ordered Ca₀.₅Sr₂.₅Mg₂ in P4/mmm
functional: ML-r2SCAN
elastic stiffness constant C33: 26 GPa